Machine-learning estimates for possibly hypothetical materials.

* Si0.9375Sn0.0625/Ge0.96875Sn0.03125 on Ge0.9Sn0.1(001): ML-HSE06+SOC (remark: this method failed a lab check) valence band discontinuity ΔEv (positive if higher in Si0.9375Sn0.0625) -0.43 eV